Approximate values from a learned model:

Task: estimate the ML-r2SCAN+rVV10 result for glassy tantalum yttrium indium oxide (Y/(Ta+Y+In) = 0.2, In/(Ta+Y+In) = 0.19) (remark: a learned potential made the glass).
Answer: energy of formation -3.0 eV atom⁻¹

Q: What does ML-r2SCAN+rVV10 give for amorphous S92Zr8 oxide (remark: a learned potential made the glass)?
A: The energy of formation is -1.8 eV atom⁻¹.

Task: estimate the ML-r2SCAN+rVV10 result for amorphous Ta84La16 oxynitride with 22% N (remark: a learned potential made the glass).
Answer: energy of formation -2.8 eV atom⁻¹

Q: What does ML-r2SCAN+rVV10 give for amorphous As62Hf21Ga17 oxide (remark: a learned potential made the glass)?
A: The energy of formation is -2.1 eV atom⁻¹.

Task: estimate the ML-r2SCAN+rVV10 result for glassy Hf-Se-Ga-Si (28 at.% Se, 11 at.% Ga and 11 at.% Si, balance Hf) (remark: a learned potential made the glass).
Answer: energy of formation -0.8 eV atom⁻¹

Q: What does ML-r2SCAN+rVV10 give for amorphous Si72B28 oxynitride with 71% N (remark: a learned potential made the glass)?
A: The energy of formation is -1.5 eV atom⁻¹.

Q: What does ML-r2SCAN+rVV10 give for glassy LaBaHfON (19.2 at.% La, 11.7 at.% Ba, 10.8 at.% Hf, 50.7 at.% O and 7.6 at.% N) (remark: a learned potential made the glass)?
A: The energy of formation is -3.2 eV atom⁻¹.

Q: What does ML-r2SCAN+rVV10 give for amorphous Hf51Al49 oxynitride with 20% N (remark: a learned potential made the glass)?
A: The energy of formation is -3.1 eV atom⁻¹.

Task: estimate the ML-r2SCAN+rVV10 result for glassy C-Te-O (37 at.% Te and 7 at.% O, balance C, 2.699 g/cm3) (remark: a learned potential made the glass).
Answer: energy of formation 0.3 eV atom⁻¹

Q: What does ML-r2SCAN+rVV10 give for glassy SiBaON (35.9 at.% Si, 4.4 at.% Ba, 26.9 at.% O and 32.8 at.% N) (remark: a learned potential made the glass)?
A: The energy of formation is -1.9 eV atom⁻¹.

Task: estimate the ML-r2SCAN+rVV10 result for glassy S-As-Ge (25 at.% As and 17 at.% Ge, balance S) (remark: a learned potential made the glass).
Answer: energy of formation -0.2 eV atom⁻¹

Task: estimate the ML-r2SCAN+rVV10 result for glassy IGTO (In:Ga:Sn = 49:42:9) (remark: a learned potential made the glass).
Answer: energy of formation -1.9 eV atom⁻¹

Q: What does ML-r2SCAN+rVV10 give for glassy indium germanium oxide (Ge/(In+Ge) = 0.46) (remark: a learned potential made the glass)?
A: The energy of formation is -1.8 eV atom⁻¹.

Task: estimate the ML-r2SCAN result for melt-quenched amorphous Fe-B-Ti (21 at.% B and 13 at.% Ti, balance Fe) (remark: a learned potential made the glass).
Answer: energy of formation 0.0 eV atom⁻¹

Task: estimate the ML-r2SCAN+rVV10 result for glassy SiBYON (27 at.% Si, 7 at.% B, 4.6 at.% Y, 41.1 at.% O and 20.2 at.% N) (remark: a learned potential made the glass).
Answer: energy of formation -2.3 eV atom⁻¹

Q: What does ML-r2SCAN+rVV10 give for glassy silicon aluminum boron oxide (Si0.79Al0.16B0.05O1.895) (remark: a learned potential made the glass)?
A: The energy of formation is -3.0 eV atom⁻¹.